At the ML-r2SCAN+rVV10 with HSE06 band edges level, interstitial Nd in RbNdSe2 [R-3m] (in the growth that favours it most) (remark: further charges may be stable) shows a formation energy ΔE_f with the Fermi level at the center of the bandgap of 1.38 eV. According to ML-r²SCAN, amorphous Co74P12W14 (remark: a learned potential made the glass) has an energy of formation ΔE_f of 0.06 eV atom⁻¹. At the ML-GGA-PBEsol level, monoclinic W₂Te₃ (103) [#11] shows a workfunction of 4.54 eV. According to ML-r²SCAN, the (111) surface of Ti4MnCo3 [Im-3m] has a specific surface energy of 2.64 J/m². According to ML-r²SCAN, cubic Ta₂ReIr (110) [#225] has a specific surface energy of 2.48 J/m². According to ML-r²SCAN, tetragonal LaRu₅Ge₂ (103) [#139] has a specific surface energy of 1.47 J/m². According to ML-r2SCAN+rVV10, amorphous N85Cu15 oxide (remark: a learned potential made the glass) has an elastic modulus of 38.3 GPa. At the ML-r²SCAN level, triclinic RbAuUTeSe₂ [#1] (remark: without LO-TO splitting) shows a top zone-centre optical mode of 191 cm⁻¹. According to ML-r²SCAN, triclinic Bi₄CaO₈ [#2] has a static relative permittivity of 38.2. At the ML-r²SCAN level, amorphous In77Ga20Sn3 oxide (remark: a learned potential made the glass) shows a static relative permittivity of 15.4. According to ML-r²SCAN, Pt with Cd in solid solution (600 K) has an intergranular segregation free energy of -0.20 eV. At the ML-r2SCAN+rVV10 level, tetragonal Tl₅Pb₃Cl₁₂ (100) [#111] shows a workfunction of 5.70 eV. According to ML-r²SCAN, the crystalline Nb₃Mo/a-SiO₂ interface (remark: a learned potential made the glass) has an unrelaxed work of adhesion of 2.20 J/m². At the ML-r2SCAN with HSE06 band edges level, a Se-site vacancy in orthorhombic ZnBe₂Se₃ [#43] (growth conditions most conducive to defect formation) (remark: further charges may be stable) shows a formation energy ΔE_f with the Fermi level at the center of the bandgap of 2.52 eV. At the ML-HSE level, triclinic C₁₄H₁₅N₃ (021) [#2] (from the bulk band edges) shows an ionisation energy of 5.60 eV. According to ML-r2SCAN+rVV10, rhombohedral MgHgO₂ [#166] has a bulk modulus of 107 GPa.